These calculated values have been blurred a little, so none is exact

The barium–barium complex (Ba_Hf–Ba_Hf) in monoclinic hafnium dioxide in P21/c was studied in approximate HSE06 (remark: the host may rearrange around Ba_Hf(0)), where its pairing energy ((Ba_Hf-Ba_Hf)× formed from Ba_Hf× + Ba_Hf×, > 0 is attractive) equals 1.96 eV.